Surrogate-model predictions

When potassium at an interstitial site neighboring a lanthanum atom occupying a hafnium lattice site (K_{i}–La_{Hf}) in ferroelectric orthorhombic hafnium oxide is calculated with estimated HSE06, the pair binding energy (positive if bound) for La_{Hf}^{×} + K_{i}^{•} → (La_{Hf}–K_{i})^{•} is 0.22 eV.

We ran ML-estimated HSE06 on a native silicon interstitial neighboring nickel at an interstitial site (Si_{i}–Ni_{i}) in silicon (Si) and found that its pair binding energy (positive if bound) for Ni_{i}^{×} + Si_{i}^{×} → (Ni_{i}–Si_{i})^{×} is 0.79 eV.